We used a machine-learned model to estimate what the named method would give for every value below; these are not calculations or measurements. Some random noise has been added.

The ML-r2SCAN meta-GGA value of the solute segregation energy (energy with the dopant at its preferred interface site less that with it in the semiconductor) for interstitial Au located at the SiGe(110)/Ca5Ge3 boundary (remark: an idealized interface) is -2.8 eV.
The ML-HSE06 hybrid DFT data give the pair binding energy for neutral defects (energy cost of separating the pair) for an Al interstitial paired with a Nb-for-Ge substitution in zincblende SiGe (F4̄3m, ordered alloy phase) as about 3.0 eV.
The table lists the ML-HSE06 hybrid DFT Eb for neutral pair from neutral constituents (energy released on pairing) for boron incorporated on the hafnium sublattice paired with vanadium incorporated on the hafnium sublattice in monoclinic hafnium oxide as about 3.9 eV.
The binding energy of the complex (positive if bound) for neutral defects obtained with ML-HSE06 hybrid DFT for the gold-boron pair (Au(Ge)–B(i)) in α-germanium is 1.7 eV.
According to ML-r2SCAN meta-GGA, the dopant segregation energy for the VRh3 (relaxed from COD 1523066)/SiGe(100) heterointerface hosting an extra B atom between lattice sites (remark: an idealized interface) equals -3.3 eV.
The cumulative binding energy that ML-HSE06 hybrid DFT assigns to the vacancy-centred NAl2V cluster in diamond cubic Si (Fd-3m) (remark: all defects neutral) is about 5.1 eV.
In the case of As on Ti's site next to interstitial H in rutile TiO2 (P42/mnm), the binding energy (positive if they attract) (between neutral defects) from ML-HSE06 hybrid DFT is 0.9 eV.
